These notes report only estimates from a machine-learned model of what the named methods would give, not calculations or measurements. Some random noise has been added.

The ML-predicted HSE06 number for the binding energy (drop in energy from two distant neutral defects to one neutral pair) of Sn on the Si sublattice and substitutional Hf on the Si site in adjacent positions in the silicon lattice is 0.98 eV.
At the ML-predicted r2SCAN level, the best-site segregation energy (interface minus semiconductor interior) for P at a site normally held by Si at the interface of YGa2 (relaxed from COD 1523117) on SiGe(110) (remark: an idealized interface) is about -0.93 eV.
For Cu(001) in contact with TiO2-ended cubic perovskite-type BaTiO3(001) across an interface containing O impurities at 1.0e15 cm⁻² (remark: this method failed a lab check: a work of adhesion's change between two substrates), the ML-predicted r2SCAN+rVV10 work of separation (relaxed, with the impurity staying on whichever surface gives the lower energy) is 1.39 J/m².
Note that the ML-predicted r2SCAN interface segregation energy (referenced to the dopant inside the semiconductor, negative if the best interface site attracts it) for the Zr_i defect at the plane of contact between Yb and SiGe(110) (remark: an idealized interface) is -0.8 eV.
Question: For the amorphous Ga2O3/Si3Ge(001) interface with the Ga_Si substitutional defect (remark: an idealized interface; a learned potential made the glass), what is the bulk-to-interface transfer energy (dopant energy at the best interface site minus that in the semiconductor) in ML-predicted r2SCAN? Answer: 0.0 eV.
Q: What is the ML-predicted HSE06 binding energy (energy released when two neutral defects form a neutral pair) for a pair of adjacent defects in Si (Fd-3m) comprising the Pt interstitial and a single Mg atom replacing Si? A: 3.2 eV.
We report the ML-predicted HSE06 overall binding energy for a cluster of one Mg and two Sn substituted next to a vacancy in germanium (remark: all defects neutral) as 2.4 eV.
Based on ML-predicted HSE06, the binding energy (neutral pair relative to its separate neutral parts, positive if bound) for the nearest-neighbour configuration of a single Mo atom replacing Ge and one Au atom in an interstitial position in Ge (Fd-3m) is estimated at 1.4 eV.
[ML-predicted HSE06] The defect-defect binding energy for the Zr interstitial as a nearest neighbour of one Fe atom in an interstitial position in SiGe, ordered as zinc blende (the real alloy is random) (remark: all defects neutral) is 1.57 eV.
With ML-predicted r2SCAN, the segregation energy (final minus initial energy as the dopant leaves the semiconductor interior for the best interface site) for the Sr/Si(111) interface with a single Zr interstitial (remark: an idealized interface) is -2.66 eV.
Density functional theory with ML-predicted r2SCAN puts the energy of segregation (dopant at the optimal interface site minus dopant in the semiconductor) for interstitial Ta where NiSi2 meets Si(110) (remark: an idealized interface) at -2.5 eV.
For the amorphous Tb2O3/Si(001) heterointerface hosting interstitial Na (remark: an idealized interface; a learned potential made the glass), the ML-predicted r2SCAN segregation energy (minimum dopant energy over interface sites minus its energy within the semiconductor) is -2.7 eV.
ML-predicted r2SCAN | substitutional Ga on the Si site in the interfacial region of Ag3Sb/Si(111) (remark: an idealized interface) | best-site segregation energy (interface minus semiconductor interior) | -0.6 eV
Within ML-predicted r2SCAN, the energy of segregation (dopant at the optimal interface site minus dopant in the semiconductor) for Sb substituting for Si at the junction of IrSn2 and SiGe(001) (remark: an idealized interface) comes to -0.8 eV.
For reference, the ML-predicted r2SCAN minimum segregation energy (interface minus semiconductor interior, at the most favourable site) for a single Zr interstitial at the boundary between Si(110) and a film of PtGe2 (remark: an idealized interface) is about -2.1 eV.
[ML-predicted r2SCAN] The relaxed separation energy per unit area for Au(111) deposited over Zr impurities at 1.8e14 cm⁻² on Ti-ended aluminium diboride-type TiB2(0001) (remark: not checked against measurements) is about 4.0 J/m².
